{"compound": "Pu2Cu2SnB8Rh2", "space_group": "Cm", "method": "ML-DFT (r2SCAN)", "E_form [eV atom⁻¹]": -0.39}
{"compound": "orthorhombic Cu2O5Rb3", "space_group": "No. 63", "method": "ML-r²SCAN+U", "E_form [eV atom⁻¹]": -1.07}
{"compound": "triclinic Li2C2O4·6H2O", "space_group": "No. 2", "method": "ML-DFT (r2SCAN)", "bulk modulus [GPa]": 27.3}
{"compound": "Y3Sc5O12", "space_group": "P4122", "system": "interstitial Y", "method": "ML-r²SCAN with HSE06 band edges", "remark": "further charges may be stable", "ε(+/0) − E_v [eV]": 5.06}
{"compound": "amorphous Sb74H26 (density 2.253 g/cm³)", "method": "ML-r²SCAN+rVV10", "remark": "a learned potential made the glass", "Young's modulus (Y) [GPa]": 45.5}
{"compound": "TlPbRu2O7", "space_group": "R-3m", "method": "ML-hybrid DFT (HSE06)", "predicted band gap [eV]": 0.00}
{"compound": "SrSn3S4", "space_group": "Pm", "system": "C on S's site", "method": "ML-r²SCAN+rVV10 with HSE06 band edges", "remark": "further charges may be stable", "ε(0/-) − E_v [eV]": 0.15}
{"compound": "LaCoTeO6", "space_group": "P312", "method": "ML-r²SCAN+U", "bulk modulus [GPa]": 155}
{"compound": "tetragonal Al4Au2SrTa", "space_group": "No. 121", "system": "(102) face", "method": "ML-DFT (r2SCAN)", "workfunction [eV]": 3.82}
{"compound": "rhombohedral Co7Gd2", "space_group": "No. 166", "method": "ML-DFT (r2SCAN)", "predicted band gap [eV]": 0.00}
{"compound": "P63/mmc Dy (10-10)/I4/mmm SrO2 (001) contact", "method": "ML-r²SCAN+rVV10 with HSE06 band edges", "remark": "this method failed a lab check; 4f levels left out", "Schottky barrier height for electrons [eV]": 1.43}
{"compound": "film of C2/m Al2O3 (100) on R-3m Ba3V2O8 (0001)", "method": "ML-r²SCAN+rVV10 with HSE06 band edges", "valence-band offset (Al2O3 minus Ba3V2O8) [eV]": -0.27}
{"compound": "tetragonal Dy5Ge2In", "space_group": "No. 140", "method": "ML-DFT (r2SCAN)", "bulk modulus [GPa]": 66}
{"compound": "cubic CuNpO8Sr2V", "space_group": "No. 225", "method": "ML-DFT (r2SCAN)", "ε_s": 45.8}
{"compound": "NaLuTlBF8", "space_group": "P-3", "system": "at 300 K", "method": "ML-DFT (r2SCAN)", "isotopically pure lattice thermal conductivity [W m-1 K-1]": 0.58}
{"compound": "Fm-3m Au (111)/P42/mnm RuS2 (100) contact", "method": "ML-r²SCAN+rVV10 with HSE06 band edges", "remark": "this method failed a lab check", "Schottky barrier height for electrons [eV]": 0.33}
{"compound": "amorphous Si0.62B0.38O1.551N0.172", "method": "ML-r²SCAN+rVV10", "remark": "a learned potential made the glass", "Young's modulus (Y) [GPa]": 56}
{"compound": "SrZn2N2", "space_group": "P-3m1", "system": "Sm on Sr's site", "method": "ML-r²SCAN with HSE06 band edges", "remark": "further charges may be stable; 4f levels left out", "ε(+/0) − E_v [eV]": 1.65}
{"compound": "cubic Ag3Ge", "space_group": "No. 225", "method": "ML-r²SCAN, from the Fermi surface", "⟨ħω_p⟩ [eV]": 6.77}
{"compound": "Zn0.5625Cd0.4375Se/InAs0.3125P0.6875, pseudomorphic on In0.8125Ga0.1875As(001)", "method": "ML-HSE06+SOC", "remark": "this method failed a lab check", "valence-band offset (Zn0.5625Cd0.4375Se minus InAs0.3125P0.6875) [eV]": -0.47}
{"compound": "gratonite As4Pb9S15", "method": "ML-DFT (r2SCAN)", "bulk modulus [GPa]": 27.8}
{"compound": "Zr", "space_group": "P6/mmm", "system": "dilute Al solute", "method": "ML-DFT (r2SCAN)", "heat of solution with respect to the pure elemental solute [eV]": -0.75}
{"compound": "amorphous Ta14Ge39Se47", "method": "ML-r²SCAN+rVV10", "remark": "a learned potential made the glass", "mass per unit volume [g/cm³]": 5.70}
{"compound": "Ag2CdGeSeS3", "space_group": "P1", "method": "ML-hybrid DFT (HSE06)", "E_form [eV atom⁻¹]": -0.44}
{"compound": "tetragonal La2Mn2O3SeTe", "space_group": "No. 139", "method": "ML-hybrid DFT (HSE06)", "predicted band gap [eV]": 2.14}
{"compound": "triclinic Mn2O6SnV", "space_group": "No. 1", "method": "ML-r²SCAN+U", "predicted band gap [eV]": 0.90}
{"compound": "Al0.8125Ga0.1875As0.125Sb0.875/InAs on AlSb(001)", "method": "ML-HSE06+SOC", "remark": "this method failed a lab check", "conduction-band offset (InAs minus Al0.8125Ga0.1875As0.125Sb0.875) [eV]": -1.36}
{"compound": "Ge4PdSc3", "space_group": "R-3m", "method": "ML-DFT (r2SCAN)", "G-modulus [GPa]": 39.4}
{"compound": "monoclinic GdMgO3Rb", "space_group": "No. 11", "method": "ML-DFT (r2SCAN)", "m_e* [m_e]": 0.52}
{"compound": "AuCo on top of a-HfO2", "method": "ML-DFT (r2SCAN)", "remark": "a learned potential made the glass; this method failed a lab check", "eWF [eV]": 4.68}
{"compound": "tetragonal Nb4O6Sr", "space_group": "No. 123", "system": "neutral O vacancy defect (Vac_O), O-rich", "method": "ML-DFT (r2SCAN)", "formation enthalpy [eV]": 5.71}
{"compound": "Ca5Si3 deposited on AlN (000-1)", "method": "ML-DFT (r2SCAN)", "interface energy E_int [J m⁻²]": 1.55}